Surrogate-model predictions

We ran surrogate r2SCAN+rVV10 on orthorhombic BeSiN₂(100) grown on trigonal SrMg₂Sb₂(101̄1) and found that its ideal work of separation is 1.2 J m-2. We ran surrogate r2SCAN+rVV10 on cubic TiN(100) grown on orthorhombic Y₃Ge₄(001) and found that its ideal work of separation is 1.1 J m-2. We ran surrogate r2SCAN+rVV10 on rhombohedral Ti₅Al₂C₃(0001) grown on cubic C(111) (remark: this method failed a lab check: work of separation) and found that its ideal work of separation is 7 J m-2. We ran surrogate r2SCAN+rVV10 on tetragonal NbP(101) grown on tetragonal Ti₂N(110) and found that its ideal work of separation is 4.8 J m-2. We ran surrogate r2SCAN+rVV10 on Pnma Cr3C2(001) on Cmcm KCuO2(010) (remark: this method failed a lab check: work of separation) and found that its ideal work of separation is 0.6 J m-2. We ran surrogate r2SCAN+rVV10 on C15 HfMo₂(111) grown on cubic InSb(110) (remark: this method failed a lab check: work of separation) and found that its ideal work of separation is 2.8 J m-2. We ran surrogate r2SCAN+rVV10 on cubic PtP₂(110) grown on tetragonal Ba₂CaWO₆(112) and found that its ideal work of separation is 1.7 J m-2. We ran surrogate r2SCAN+rVV10 on hexagonal BeO(0001)A grown on rhombohedral NaBiO₃(0001) and found that its ideal work of separation is 1.5 J m-2. We ran surrogate r2SCAN+rVV10 on C40 NbGe₂(0001) grown on α-MoGe₂(100) and found that its ideal work of separation is 2.6 J m-2. We ran surrogate r2SCAN+rVV10 on orthorhombic Zr₂Se(100) grown on rock-salt HgPo(110) and found that its ideal work of separation is 1.8 J m-2. We ran surrogate r2SCAN+rVV10 on orthorhombic Hf₃AlN(010) grown on CrB-type TaB(001) and found that its ideal work of separation is 5.6 J m-2. When R-3m MoB2(10-11) on I41/amd GdVO4(100) is calculated with surrogate r2SCAN+rVV10 (remark: this method failed a lab check: work of separation), the ideal work of separation is 1.5 J m-2. We ran surrogate r2SCAN+rVV10 on tetragonal Ca₄As₂O(101) grown on trigonal CaMg₂Bi₂(0001) and found that its ideal work of separation is 1.1 J m-2. We ran surrogate r2SCAN+rVV10 on LiAlO₂(100) (γ-LiAlO2 type) with a Ce(111) overlayer (remark: this method failed a lab check: a work of adhesion's change between two substrates) and found that its ideal work of separation is 0.6 J m-2. We ran surrogate r2SCAN+rVV10 on P63/mmc Tc(0001) on R-3m PdCoO2(0001) and found that its ideal work of separation is 6 J m-2. We ran surrogate r2SCAN+rVV10 on tetragonal BaWO₄(001) grown on cubic Si(110) and found that its ideal work of separation is 1 J m-2. When F-43m NbRuSb(100) on Pn-3m Cu2O(110) is calculated with surrogate r2SCAN+rVV10, the ideal work of separation is 2.3 J m-2. We ran surrogate r2SCAN+rVV10 on Fm-3m ScAs(100) on Fm-3m ZrB12(111) and found that its ideal work of separation is 2.2 J m-2. When bcc Li(100) grown on fcc Co(100) is calculated with surrogate r2SCAN+rVV10, the ideal work of separation is 2.4 J m-2. When rhombohedral KErS₂(0001) grown on trigonal Sm₂O₂S(0001) is calculated with surrogate r2SCAN+rVV10, the ideal work of separation is 0.3 J m-2. We ran surrogate r2SCAN+rVV10 on Zr-terminated Zr₂SnC(0001) (211 MAX type) with a CuAu(101) overlayer (remark: this method has passed no lab check, and failed one on pairs that react) and found that its ideal work of separation is 3.7 J m-2. We ran surrogate r2SCAN+rVV10 on monoclinic Ni₃Sn₄(100) grown on trigonal PtSe₂(0001) and found that its ideal work of separation is 1.3 J m-2. We ran surrogate r2SCAN+rVV10 on cubic ZnGa₂O₄(111) grown on tetragonal Ba₂CaWO₆(101) and found that its ideal work of separation is 3 J m-2. When α-Pt₂Si(100) grown on orthorhombic In₄Se₃(010) is calculated with surrogate r2SCAN+rVV10 (remark: this method failed a lab check: work of separation), the ideal work of separation is 1.3 J m-2. When PdSi(011) (MnP type) with a Mo(110) overlayer is calculated with surrogate r2SCAN+rVV10 (remark: this method has passed no lab check, and failed one on pairs that react), the ideal work of separation is 3.8 J m-2. We ran surrogate r2SCAN+rVV10 on P4/mmm Ba2Nb5O9(001) on P63/mmc YCuO2(11-20) (remark: this method failed a lab check: work of separation) and found that its ideal work of separation is 1.6 J m-2. When bcc Mo(111) grown on rhombohedral Sr₂NI(0001) is calculated with surrogate r2SCAN+rVV10 (remark: this method failed a lab check: work of separation), the ideal work of separation is 0.8 J m-2. We ran surrogate r2SCAN+rVV10 on P6/mmm Li3N(10-10) on Fd-3m MgSc2S4(110) and found that its ideal work of separation is 1.4 J m-2. We ran surrogate r2SCAN+rVV10 on Ce(001) on KCl(001) (rock salt structure) (remark: this method failed a lab check: a work of adhesion's change between two substrates) and found that its ideal work of separation is 0.4 J m-2. When P6/mmm LaGa2(10-12) on P-4m2 InGaSb2(100) [zincblende (110)] is calculated with surrogate r2SCAN+rVV10 (remark: this method failed a lab check: work of separation), the ideal work of separation is 1.5 J m-2. We ran surrogate r2SCAN+rVV10 on P63/mmc Pr(0001) on Pm-3m ZrRh3(110) and found that its ideal work of separation is 4 J m-2. When Mn5Si3-type Y₅Si₃(0001) grown on fcc Ag(111) is calculated with surrogate r2SCAN+rVV10, the ideal work of separation is 1.8 J m-2.